Machine-learning estimates, not calculations

Ti₅Si₃(0001) on top of Pd(111) was studied in ML-estimated r2SCAN+rVV10, where its work of separation W_sep equals 4.7 J m-2.
I4/mcm W2B(211) on Im-3m Na(100) was studied in ML-estimated r2SCAN+rVV10, where its work of separation W_sep equals 1.4 J m-2.